Surrogate-model predictions

When the rhombohedral B₁₃C₂ (01-15)/hexagonal Hf (0001) interface is calculated with surrogate r2SCAN+rVV10, the work of separation is 4.98 J/m².

We ran surrogate r2SCAN+rVV10 on the cubic CdO (100)/cubic Cs₂PtCl₆ (100) interface and found that its work of separation is 0.23 J/m².

When the orthorhombic Ni₃B (001)/rhombohedral CdCl₂ (0001) interface is calculated with surrogate r2SCAN+rVV10 (remark: this method failed a lab check: work of separation), the work of separation is 0.43 J/m².

We ran surrogate r2SCAN+rVV10 on Pbcn FeAl3Si2(001) on Fm-3m YSe(100) and found that its work of separation is 1.81 J/m².

We ran surrogate r2SCAN+rVV10 on the rhombohedral Bi₂GeTe₄ (0001)/tetragonal CsAgO (110) interface and found that its work of separation is 0.29 J/m².

When P63/mmc Os(10-11) on P63/mmc WB2(0001) is calculated with surrogate r2SCAN+rVV10, the work of separation is 7.09 J/m².

We ran surrogate r2SCAN+rVV10 on the cubic NdSe (100)/tetragonal Zr₂Ni (101) interface and found that its work of separation is 1.9 J/m².

We ran surrogate r2SCAN+rVV10 on the tetragonal Rb₂HgO₂ (001)/orthorhombic RuP₂ (101) interface and found that its work of separation is 0.38 J/m².

We ran surrogate r2SCAN+rVV10 on the cubic Nb₃Sn (100)/cubic ZrW₂ (110) interface and found that its work of separation is 4.65 J/m².

When P63/mmc Os(10-11) on Fm-3m TiC(100) is calculated with surrogate r2SCAN+rVV10, the work of separation is 4.14 J/m².

We ran surrogate r2SCAN+rVV10 on the orthorhombic Ba₅Sb₄ (100)/cubic MgO (100) interface and found that its work of separation is 0.43 J/m².

We ran surrogate r2SCAN+rVV10 on the hexagonal Zr (10-11)/cubic ThP (100) interface and found that its work of separation is 2.44 J/m².